Surrogate-model predictions

SiC [P63mc], interstitial Ni atom [+1], 4H; ML-r2SCAN; long-range migration barrier 1.73 eV
ZnTe [F-43m], Zn monovacancy in the first coordination shell of Ta substituting for Zn; estimated HSE06; binding energy (attraction positive) for Ta_Zn(+1) + v_Zn(-1) → Ta_Zn–v_Zn(0) 0.47 eV
romarchite (SnO), nearest-neighbor pair of the tin vacancy and substitutional lanthanum on the tin sublattice; estimated HSE06; binding energy (positive if they attract) (between neutral defects) 1.73 eV
alpha-quartz SiO2 [P3221], O interstitial beside a Cu_i interstitial; ML-predicted HSE06; binding energy (attraction positive) for Cu_i(+1) + O_i(0) → Cu_i–O_i(+1) 1.15 eV
polar orthorhombic HfO2, Al-on-Hf substitution with In occupying one Hf site as its nearest neighbour; ML-HSE06; binding energy (positive if they attract) (Al_Hf(-1) + In_Hf(-1) → Al_Hf–In_Hf(-2)) 0.01 eV
wurtzite GaN [P63mc], interstitial Co and the Fe_Ga substitutional defect side by side; ML-predicted HSE06; pair binding energy for a Fermi level at the valence band's top 0.25 eV
Cu2O [Pn-3m], Pt(i), q = +1, cuprite; estimated r2SCAN; rate-limiting migration barrier 0.73 eV
ZrSiO4 [I41/amd], sulfur on the oxygen site beside lithium at a zirconium site; surrogate HSE06; equilibrium binding energy at mid-gap 0.71 eV
rhombohedral LaAlO3, nearest-neighbor pair of a Cr_i interstitial and Cu in place of one Al atom; ML-predicted HSE06 (remark: shallow levels aren't counted); transition level above valence band (0/-1) 3.2 eV
zinc-blende BAs, nearest-neighbor pair of O in place of one As atom and a Ba_B substitution; ML-HSE06; charge-conserving binding energy for Ba_B(-1) + O_As(0) → Ba_B–O_As(-1) 2.46 eV
α-quartz GeO2, manganese atom at an interstitial site beside phosphorus substituting for germanium; surrogate HSE06; fixed-charge binding energy (q = +1) 0.58 eV
SrTiO3 [I4/mcm], F migration by the interstitial mechanism, tetragonal, charge -1; estimated r2SCAN; hopping barrier for long-range diffusion 1.02 eV
diamond, Co_C-V_C complex; ML-estimated HSE06; binding energy (attraction positive) for Co_C(-1) + v_C(-1) → Co_C–v_C(-2) 7.82 eV
rutile TiO2 [P42/mnm], Fe_Ti-Cu_i complex; ML-estimated HSE06 (remark: shallow levels aren't counted); +1/0 level, VBM-referenced 1.89 eV
GaP [F-43m], vacancy-assisted Se on P sites (with V_P) carrying total charge 0, zinc-blende; ML-estimated HSE06; rate-limiting migration barrier 2.88 eV
ZrO2 [P21/c], sodium migration by the interstitial mechanism, monoclinic, charge +1; estimated r2SCAN; hopping barrier for long-range diffusion 2.34 eV